Rough figures, taken from calculations and perturbed at random

Crystal  Space group  System  Method  Remark  Result
SnO  P4/nmm  Ge_int [+2], tetragonal  approximate HSE06  -  migration barrier (within the (0 0 1) plane) 0.94 eV
AlAs  -  Sb in interstitial configuration, q = +1, zinc-blende  approximate r2SCAN  -  energy barrier for diffusion (excluding formation) (in all three dimensions) 0.59 eV
Y2O3  Ia-3  vacancy-mediated nitrogen diffusion, bixbyite, on O's site, paired with a vacancy of O, charge +1  approximate r2SCAN  -  migration enthalpy (in all three dimensions) 1.24 eV
hexagonal La2O3  -  Ge_i with charge +4  approximate r2SCAN  The lowest form's or the saddle's largest moves, in the smaller cell and then in HSE06, add up to over 0.8 Å, so HSE06's value is less sure  migration barrier (within the (0 0 1) plane) 1.75 eV
wurtzite AlN  -  +2 state of vacancy-mediated O_N (V_N partner)  approximate HSE06  The guest and the vacancy have formal charges of one sign, so they may repel, and be kept together only by the definition  migration barrier (within the (0 0 1) plane) 4.88 eV
SiC  -  substitutional N on the C sublattice diffusing with a C vacancy in charge state +2, 3C, unpaired electrons: 1  approximate HSE06  -  migration barrier (in all three dimensions) 4.2 eV
InGaAs2  -  interstitially diffusing Hf carrying total charge +2, ordered zinc-blende  approximate r2SCAN  -  activation energy for migration (within the (0 0 1) plane) 1 eV
crystalline InGaZnO4, with Ga and Zn ordered in rows  -  +4 state of interstitially diffusing Ge  approximate HSE06  In r2SCAN a form with the displaced host atom further from the guest, or the host further rearranged, lies up to 0.9 eV below the lowest compact form  hopping barrier for long-range diffusion (along [0 1 0]) 1.5 eV
ZnTe  F-43m  Hf(i) in the +1 charge state, zinc-blende, unpaired electrons: 3  approximate r2SCAN  The search reached its limit of time before it had tried every likely hop, so a lower path is likelier than usual; If the spin changes on the way, to 1 unpaired electrons, the barrier in r2SCAN could be as low as 0.99 eV  migration barrier (in all three dimensions) 1.64 eV
BAs  F-43m  Sn on interstitial sites carrying total charge +2, zinc-blende  approximate HSE06  r2SCAN's barrier changed by +1.13 eV from the smaller supercell to the larger, so it may not be converged in the cell's size; In r2SCAN the search met a form with two or more host atoms on other elements' sites, 2.9 eV under the path's top  migration energy (in all three dimensions) 2.81 eV
Si  Fd-3m  vacancy-mediated Ge diffusion, diamond-cubic, on Si's site, paired with a vacancy of Si, charge 0  approximate r2SCAN  -  migration enthalpy (in all three dimensions) 0.89 eV
Al2O3  C2/m  H migration by the interstitial mechanism, θ-phase, charge +1  approximate r2SCAN  -  migration barrier (along [0 1 0]) 0.58 eV
GeO2  P3121  C_O bound to a nearest-neighbour O vacancy in the 0 charge state, α-quartz, unpaired electrons: 2  approximate r2SCAN  -  migration energy (in all three dimensions) 2.27 eV
monoclinic ZrO2  -  Ru atom at an interstitial site in the +4 charge state, unpaired electrons: 2  approximate HSE06  -  rate-limiting migration barrier (along [1 0 1]) 2.4 eV
TiSi2  -  W on the Ti site paired with a Ti vacancy, C54  approximate r2SCAN  In r2SCAN the search met a form with two or more host atoms on other elements' sites, 1.3 eV under the path's top  migration barrier (in all three dimensions) 5.2 eV
WS2  P63/mmc  Au(i) [+1], bulk 2H  approximate HSE06  r2SCAN's barrier changed by -0.10 eV from the smaller supercell to the larger, so it may not be converged in the cell's size  rate-limiting migration barrier (within the (0 0 1) plane) 0.37 eV
Al  Fm-3m  Cr_Al + V_Al complex, fcc  approximate r2SCAN  The lowest form has the vacancy as far from the guest as the definition allows, so they may repel, and be kept together only by the definition  hopping barrier for long-range diffusion (in all three dimensions) 1.64 eV
indium(III) oxide  Ia-3  interstitial vanadium diffusion, bixbyite, +5 charge state  approximate hybrid DFT (HSE06)  -  three-dimensional migration energy 1.69 eV
Ir  Fm-3m  vacancy-mediated Pd diffusion, fcc, on Ir's site, paired with a vacancy of Ir  approximate r2SCAN  -  kinetic barrier to long-range diffusion (in all three dimensions) 2.94 eV
CdTe  F-43m  S on interstitial sites with charge 0, zinc-blende  approximate HSE06  The final single points moved r2SCAN's barrier by +0.14 eV, so it depends on the k-points, or on which electronic state a run finds  long-range migration barrier (in all three dimensions) 0.44 eV
GaSb  F-43m  migration of interstitial Mn, zinc-blende, charge +2, unpaired electrons: 5  approximate HSE06  -  rate-limiting migration barrier (in all three dimensions) 0.78 eV
Ga2O3  -  Al_Ga-V_Ga pair carrying total charge -3, β-phase  approximate r2SCAN  r2SCAN's barrier changed by -0.31 eV from the smaller supercell to the larger, so it may not be converged in the cell's size  hopping barrier for long-range diffusion (along [0 1 0]) 2.14 eV
GaP  -  Mn in interstitial configuration, q = +2, zinc-blende, unpaired electrons: 5  approximate HSE06  -  migration barrier (in all three dimensions) 1.02 eV
rhombohedral LaAlO3  -  N_O–V_O pair in the +1 charge state  approximate r2SCAN  -  migration energy (in all three dimensions) 1.96 eV